Surrogate-model predictions for materials that may not exist (not simulated directly):

With ML-r²SCAN, we obtain for RhGa7Gd9Ba5 in P4/mmm a spectral reflectance R(λ) at 633 nm of 52.5 %.

Calculations on Cu4Sc3Ge4 in Immm with ML-r²SCAN yield a spectral reflectance R(λ) at 633 nm of 50.1 %.

Calculations on GaRh4Zn3Ca2 in P-4m2 with ML-r²SCAN yield a spectral reflectance R(λ) at 633 nm of 62.4 %.

Calculations on GaTi4MgO2 in P-6m2 with ML-r²SCAN yield a spectral reflectance R(λ) at 633 nm of 54.1 %.

With ML-r²SCAN, we obtain for CoMg9Ga2 in P4/mmm a spectral reflectance R(λ) at 633 nm of 75.9 %.

Calculations on PtRh3Sb4 in Pm with ML-r²SCAN yield a spectral reflectance R(λ) at 633 nm of 51.7 %.

Calculations on ZrTiCSe in P-6m2 with ML-r²SCAN yield a spectral reflectance R(λ) at 633 nm of 47.7 %.

With ML-r²SCAN, we obtain for Rh4Mo3 in I4/mmm a spectral reflectance R(λ) at 633 nm of 69.7 %.

With ML-r²SCAN, we obtain for AgPt4Ca2Ge3 in P-4m2 a spectral reflectance R(λ) at 633 nm of 59.9 %.

With ML-r²SCAN, we obtain for ZnCaSb4 in Cmmm a spectral reflectance R(λ) at 633 nm of 63.7 %.

With ML-r²SCAN, we obtain for Ir7Mn in Fm-3m a spectral reflectance R(λ) at 633 nm of 73.4 %.

Calculations on Al4Cd3Fe2Si6 in P2/m with ML-r²SCAN yield a spectral reflectance R(λ) at 633 nm of 54.6 %.

Calculations on Sc3NbFe6Pd2 in P63/mmc with ML-r²SCAN yield a spectral reflectance R(λ) at 633 nm of 59.5 %.

With ML-r²SCAN, we obtain for BeRuGe in I4mm a spectral reflectance R(λ) at 633 nm of 48.1 %.

With ML-r²SCAN, we obtain for CuHfLaP3 in P2_1/m a spectral reflectance R(λ) at 633 nm of 40.5 %.

Calculations on RuCaVGe in F-43m with ML-r²SCAN yield a spectral reflectance R(λ) at 633 nm of 54.0 %.

Calculations on RhSc6N4 in I4/mmm with ML-r²SCAN yield a spectral reflectance R(λ) at 633 nm of 36.4 %.

Calculations on Ga3Zr10Sb3 in P-62m with ML-r²SCAN yield a spectral reflectance R(λ) at 633 nm of 53.7 %.

Calculations on La4AsN3 in I4/mmm with ML-r²SCAN yield a spectral reflectance R(λ) at 633 nm of 29.1 %.

Calculations on AgPt4Sr2As3 in P-4m2 with ML-r²SCAN yield a spectral reflectance R(λ) at 633 nm of 46.9 %.

Calculations on SnNi5Ca6 in Immm with ML-r²SCAN yield a spectral reflectance R(λ) at 633 nm of 57.5 %.

With ML-r²SCAN, we obtain for Ru2Cr2ZrSr3O13 in I4/mmm a spectral reflectance R(λ) at 633 nm of 25.2 %.

Calculations on Sn2Mg6Sr in P4/mmm with ML-r²SCAN yield a spectral reflectance R(λ) at 633 nm of 67.6 %.

With ML-r²SCAN, we obtain for CuTi2Ge2 in C2/m a spectral reflectance R(λ) at 633 nm of 50.4 %.

Calculations on LaSr15Ba4 in I4/mmm with ML-r²SCAN yield a spectral reflectance R(λ) at 633 nm of 66.8 %.

Calculations on SnTaRh2 in I4/mmm with ML-r²SCAN yield a spectral reflectance R(λ) at 633 nm of 48.3 %.

Calculations on BaNiSi in Pnma with ML-r²SCAN yield a spectral reflectance R(λ) at 633 nm of 44.0 %.

Calculations on Pt6TaBa in P4/mmm with ML-r²SCAN yield a spectral reflectance R(λ) at 633 nm of 56.1 %.

With ML-r²SCAN, we obtain for IrGa2Nb3Mn4Zr3 in P3m1 a spectral reflectance R(λ) at 633 nm of 56.9 %.

With ML-r²SCAN, we obtain for Zn2OSi4 in Cmcm a spectral reflectance R(λ) at 633 nm of 43.6 %.

With ML-r²SCAN, we obtain for Hf4V2Si3C3 in C2/c a spectral reflectance R(λ) at 633 nm of 48.8 %.

With ML-r²SCAN, we obtain for Pt4GdCa in F-43m a spectral reflectance R(λ) at 633 nm of 56.1 %.